Values estimated by a neural network for materials that may not exist (not first-principles results).

We ran ML-DFT-r2SCAN on BaCaHgGa (space group Amm2) and found that its colour CIELAB (L*) is 76.2. When NiRh<sub>3</sub>B<sub>2</sub> (space group P2<sub>1</sub>/c) is calculated with ML-DFT-r2SCAN, the colour CIELAB (L*) is 78.6. When Sc<sub>2</sub>NbNi<sub>9</sub> (space group P4/mmm) is calculated with ML-DFT-r2SCAN, the colour CIELAB (L*) is 83.7. We ran ML-DFT-r2SCAN on YLa2Mg9 (space group R-3m) and found that its colour CIELAB (L*) is 83.6. When Y6SnSb2Se3 (space group C2/m) is calculated with ML-r2SCAN+rVV10, the colour CIELAB (L*) is 64.1. When AgRh<sub>6</sub>Zn<sub>2</sub> (space group C2/m) is calculated with ML-DFT-r2SCAN, the colour CIELAB (L*) is 87.5. When LaLiRh<sub>2</sub> (space group C2/c) is calculated with ML-DFT-r2SCAN, the colour CIELAB (L*) is 77.9. When MnCaZn<sub>2</sub>Ge<sub>2</sub> (space group P-3m1) is calculated with ML-DFT-r2SCAN, the colour CIELAB (L*) is 78.0. We ran ML-DFT-r2SCAN on MoFe3Ge2 (space group P63/mmc) and found that its colour CIELAB (L*) is 78.4. We ran ML-DFT-r2SCAN on Y<sub>3</sub>P<sub>2</sub>S (space group I4/mmm) and found that its colour CIELAB (L*) is 57.0. We ran ML-DFT-r2SCAN on La<sub>2</sub>PdAl<sub>3</sub> (space group R-3m) and found that its colour CIELAB (L*) is 83.1. When AsRh<sub>4</sub>Zn<sub>2</sub>Sn (space group P4/mmm) is calculated with ML-DFT-r2SCAN, the colour CIELAB (L*) is 76.3.